The following values are all machine-learning estimates of the named functional's results, rather than calculations or measurements. Some random noise has been added.

For an interface between Tl (hcp) and Si(001) containing the Li_i defect (remark: an idealized interface), the segregation energy (final minus initial energy as the dopant leaves the semiconductor interior for the best interface site) at the ML-predicted r2SCAN level of theory is about -0.72 eV.
Based on ML-predicted HSE06, the pair dissociation energy (energy needed to split the neutral pair into isolated neutral defects) for a pair of adjacent defects in HfO2 (Pca21) comprising an extra Sc atom between lattice sites and the Y-on-Hf substitution is estimated at 5.4 eV.
Next is Hf substituting for Ge directly beside interstitial Mo in Ge (remark: all defects neutral), where ML-predicted HSE06 puts the pair binding energy at about 1.5 eV.
ML-predicted HSE06 pairing energy (isolated neutral defects minus neutral pair, positive if bound) for α-quartz SiO2 with Sn on the Si sublattice sitting right next to the Hf_i defect: 4.45 eV.
System: the 1NN complex of the Ru_i defect with H occupying one Si site in SiGe, ordered as zinc blende (the real alloy is random); functional: ML-predicted HSE06; pair binding energy (neutral charge states, negative if unbound): 2.9 eV.
In ML-predicted r2SCAN, the dopant segregation energy (best interface site relative to the semiconductor interior, negative if the interface is preferred) associated with one Hf atom in an interstitial position at the interface that Ge(110) forms with Er3Si5 (remark: an idealized interface) is -2.8 eV.
In the case of the S_i defect paired with Mg occupying one Al site at nearest-neighbour distance in θ-Al2O3, the pair binding energy (energy of the isolated neutral defects minus that of the neutral pair) from ML-predicted HSE06 is 2.4 eV.
When the Hf interstitial attached to the InV complex in germanium (remark: all defects neutral) is treated with ML-predicted HSE06, the incremental interstitial binding energy is 3.09 eV.
Estimated binding energy for germanium containing Al at an interstitial site and a single Nb interstitial as nearest neighbours (remark: all defects neutral) (ML-predicted HSE06): about 1.06 eV.
Q: What is the ML-predicted HSE06 total cluster binding energy for a vacancy whose nearest neighbours include one B and one Sn in Ge (Fd-3m) (remark: all defects neutral)? A: 0.7 eV.
What does ML-predicted r2SCAN give for the best-site segregation energy (interface minus semiconductor interior) of the Fe interstitial at the junction of HfZn2 (relaxed from COD 7221109) and Si(001) (remark: an idealized interface)? about -2.5 eV.
